{"formula": "LiGa(AsO4)Cl", "sg": "P-1", "xc": "ML-r²SCAN + SOC", "conduction-band spin-splitting coefficient α [eV Å]": 0.0000}
{"formula": "AsF5Pb", "sg": "Pbcm", "xc": "ML-r²SCAN + SOC", "conduction-band spin-splitting coefficient α [eV Å]": 0.0000}